Machine-learning estimates for real and hypothetical materials (not simulated directly).

With ML-r²SCAN+rVV10 with HSE06 band edges, we obtain for Bi on S's site in Zn4SSe3 [R3m] (in the growth that favours it most) (remark: further charges may be stable) a defect formation enthalpy with the Fermi energy at midgap of 1.6 eV.
Calculations on a Na$_{i}$ center in magnesium metasilicate [R$\bar{3}$] with an ML model of the study of a defect (r²SCAN, against HSE06's band edges) (remark: further charges may be stable) yield a mid-gap defect formation energy in the most favourable chemical-potential limit of 3.4 eV.
Calculations on a S$_{N}$ center in SrMgP$_{3}$O$_{2}$N$_{5}$ [P2$_{1}$/c] (at the allowed chemical potentials that minimize its formation energy) with ML-r²SCAN with HSE06 band edges (remark: further charges may be stable) yield a defect formation enthalpy with the Fermi energy at midgap of 3.0 eV.
Calculations on a V$_{Cl}$ center in magnesium dichloride [P4$_{2}$/mnm] (at the allowed chemical potentials that minimize its formation energy) with ML-r²SCAN with HSE06 band edges (remark: further charges may be stable) yield a defect formation enthalpy with the Fermi energy at midgap of 0.2 eV.
Calculations on an O$_{i}$ center in Ni$_{4}$Ti$_{3}$O$_{10}$ [Fmm2] (at the allowed chemical potentials that minimize its formation energy) with ML-r²SCAN with HSE06 band edges (remark: further charges may be stable) yield a defect formation enthalpy with the Fermi energy at midgap of 2.6 eV.
Calculations on a Be$_{B}$ center in Sr$_{3}$BN$_{3}$ [P4/mmm] with an ML model of the study of a defect (r²SCAN, against HSE06's band edges, with one trapped carrier's self-interaction removed) (remark: further charges may be stable) yield a mid-gap defect formation energy in the most favourable chemical-potential limit of -0.1 eV.
With ML-r²SCAN with HSE06 band edges, we obtain for an Er$_{Au}$ center in AuSi$_{2}$P$_{3}$ [Cc] (at the allowed chemical potentials that minimize its formation energy) (remark: further charges may be stable) a defect formation enthalpy with the Fermi energy at midgap of 3.0 eV.
With ML-r²SCAN with HSE06 band edges, we obtain for N on O's site in SrLaMgTaO6 [Pc] (in the growth that favours it most) (remark: further charges may be stable) a defect formation enthalpy with the Fermi energy at midgap of 1.3 eV.